# Machine-learning estimates (not first-principles results)

ML-DFT (r2SCAN) run on Li2Ge4S9 (space group Imm2), (110) surface finished: ionization energy = 6.22 eV
ML-DFT (r2SCAN) run on ordered InAs₀.₂P₀.₈(130) (space group P2₁, monoclinic) finished: ionization energy = 5.34 eV
ML-DFT (r2SCAN) run on Zn₂SeO(100) (space group Pnma, orthorhombic) finished: ionization energy = 5.78 eV
ML-DFT (r2SCAN) run on Ag2NaRhF6 (space group Fm-3m), (110) surface finished: ionization energy = 6.03 eV
ML-DFT (r2SCAN) run on Li2SrZr2N4 (space group R-3m), (0001) surface finished: ionization energy = 2.17 eV
ML-r2SCAN+U run on NaMn₂RhO₆(131) (space group C2/m, monoclinic) finished: ionization energy = 5.38 eV
ML-DFT (r2SCAN) run on Cs₂Ca₂TiNb₂O₁₀(113) (space group Fmm2, orthorhombic) finished: ionization energy = 4.28 eV
ML-DFT (r2SCAN) run on MgAl₃SbO₈(101̄4) (space group R3̄m, rhombohedral) finished: ionization energy = 6.91 eV
ML-DFT (r2SCAN) run on KCaSb(100) (space group P4/nmm, tetragonal) finished: ionization energy = 3.28 eV
ML-DFT (r2SCAN) run on Ca₅Ge₃O₁₁(011̄) (space group P1̄, triclinic) finished: ionization energy = 5.75 eV
ML-r2SCAN+U+rVV10 run on Li₂BeCl₄(0001) (space group R3̄, rhombohedral) finished: ionization energy = 8.09 eV
ML-r2SCAN+U run on AgFeAl4O8 (space group P2/m), (10-1) surface finished: ionization energy = 5.68 eV
ML-DFT (r2SCAN) run on CaP₂N₄(001) (space group P2₁, monoclinic) finished: ionization energy = 5.33 eV
ML-r2SCAN+rVV10 run on Mg₂MnTe₃(110) (space group Cmc2₁, orthorhombic) finished: ionization energy = 5.97 eV
ML-r2SCAN+rVV10 run on Be2PoTe (space group P3m1), (0001) surface finished: ionization energy = 5.08 eV
ML-r2SCAN+rVV10 run on Mg₂(InO₃)(OH) (space group Pnma, orthorhombic), (031) slab finished: ionization energy = 5.64 eV
ML-DFT (r2SCAN) run on ordered Al₀.₅Ga₀.₅As(110) (space group I4̄2d, tetragonal) finished: ionization energy = 5.45 eV
ML-DFT (r2SCAN) run on BaAg₂S₂(100) (space group I4₁/amd, tetragonal) finished: ionization energy = 4.91 eV
ML-DFT (r2SCAN) run on Ba₇Ta₆O₂₁(112̄0) (space group P6₃mc, hexagonal) finished: ionization energy = 2.93 eV
ML-r2SCAN+rVV10 run on CsTl₂AgBr₄(001) (space group P4/n, tetragonal) finished: ionization energy = 5.59 eV
ML-DFT (r2SCAN) run on SmGd₂Ga₃O₉(112̄0) (space group P6₃cm, hexagonal) (remark: 4f levels left out) finished: ionization energy = 5.94 eV
ML-r2SCAN+rVV10 run on Y2Se2S (space group Immm), (001) surface finished: ionization energy = 5.97 eV
ML-DFT (r2SCAN) run on Tm₂SrO₄(210) (space group Pnma, orthorhombic) (remark: 4f levels left out) finished: ionization energy = 4.92 eV
ML-DFT (r2SCAN) run on Mg₂MoO₅(110) (space group Cmcm, orthorhombic) finished: ionization energy = 6.84 eV
ML-r2SCAN+rVV10 run on KPbScCl₆(101̄1) (space group P3̄1c, trigonal) finished: ionization energy = 7.15 eV
ML-r2SCAN+rVV10 run on zinc-blende ZnTe(110) finished: ionization energy = 5.39 eV
ML-r2SCAN+U+rVV10 run on NiHfTeO₆(101̄0) (space group P3̄1c, trigonal) finished: ionization energy = 6.92 eV
ML-DFT (r2SCAN) run on AgHgSeF(011) (space group Pmma, orthorhombic) finished: ionization energy = 5.74 eV
ML-DFT (r2SCAN) run on NaLiHgS₂(001) (space group P4/nmm, tetragonal) finished: ionization energy = 4.65 eV
ML-r2SCAN+U+rVV10 run on RbMoTcO₇(100) (space group Pnnm, orthorhombic) finished: ionization energy = 7.39 eV
ML-r2SCAN+rVV10 run on BaY2O4 (space group R-3m), (01-15) surface finished: ionization energy = 4.57 eV
ML-r2SCAN+rVV10 run on ordered Cs₂Te₁.₅Se₁.₅(101̄) (space group P2₁, monoclinic) finished: ionization energy = 3.86 eV